Neural-network predictions:

We ran ML-r²SCAN+rVV10 with HSE06 band edges on F on Te's site in MgCd2ZnTe4 (I-4) (in the growth that favours it most) (remark: further charges may be stable) and found that its formation energy (charge +1, Fermi level at VBM) is 0.94 eV.